Approximate values from a learned model for real and hypothetical materials:

We ran ML-r²SCAN on the interface between Re3Mo and a-HfO2 (remark: a learned potential made the glass; this method failed a lab check) and found that its Φ_m,eff is 4.0 eV.
When the interface between crystalline Zr3WC4 and a-ZrO2 is calculated with ML-r²SCAN (remark: a learned potential made the glass; this method failed a lab check), the Φ_m,eff is 4.0 eV.
We ran ML-r²SCAN on the interface between crystalline Bi3AlN4 and a-ZrO2, with 7 interfacial O atoms per nm² (remark: a learned potential made the glass; this method failed a lab check) and found that its Φ_m,eff is 4.7 eV.
We ran ML-r²SCAN on the interface between largely disordered Ir and a-HfSiO4 (remark: a learned potential made the glass; this method failed a lab check) and found that its Φ_m,eff is 5.3 eV.
When the interface between largely disordered Pt3Y and a-ZrO2, with 7 interfacial O atoms per nm² is calculated with ML-r²SCAN (remark: a learned potential made the glass; this method failed a lab check), the Φ_m,eff is 5.1 eV.
When the interface between crystalline ZrRu and a-HfO2, with 4.5 interfacial O atoms per nm² is calculated with ML-r²SCAN (remark: a learned potential made the glass; this method failed a lab check), the Φ_m,eff is 3.9 eV.
When the interface between crystalline V3TaN4 and a-HfO2, with 2 interfacial O atoms per nm² is calculated with ML-r²SCAN (remark: a learned potential made the glass; this method failed a lab check), the Φ_m,eff is 4.5 eV.
When the interface between Ti3Lu and a-Al2O3, with 7 interfacial O atoms per nm² is calculated with ML-r²SCAN (remark: a learned potential made the glass; this method failed a lab check), the Φ_m,eff is 3.3 eV.
We ran ML-r²SCAN on the interface between HfRh and a-ZrO2 (remark: a learned potential made the glass; this method failed a lab check) and found that its Φ_m,eff is 3.8 eV.
We ran ML-r²SCAN on the interface between NbIr and a-Al2O3 (remark: a learned potential made the glass; this method failed a lab check) and found that its Φ_m,eff is 4.1 eV.
We ran ML-r²SCAN on the interface between crystalline PdZrC2 and a-Al2O3 (remark: a learned potential made the glass; this method failed a lab check) and found that its Φ_m,eff is 4.1 eV.
We ran ML-r²SCAN on the interface between Ca3Be and a-HfSiO4 (remark: a learned potential made the glass; this method failed a lab check) and found that its Φ_m,eff is 3.7 eV.
We ran ML-r²SCAN on the interface between Ag3Y and a-ZrO2, with 4.5 interfacial O atoms per nm² (remark: a learned potential made the glass; this method failed a lab check) and found that its Φ_m,eff is 3.9 eV.
When Si3Hf on amorphous SiO2 is calculated with ML-r²SCAN (remark: a learned potential made the glass; this method failed a lab check), the Φ_m,eff is 4.2 eV.
We ran ML-r²SCAN on AuMo on amorphous HfO2 (remark: a learned potential made the glass; this method failed a lab check) and found that its Φ_m,eff is 4.3 eV.
We ran ML-r²SCAN on the interface between crystalline Sr and a-Al2O3 (remark: a learned potential made the glass; this method failed a lab check) and found that its Φ_m,eff is 3.2 eV.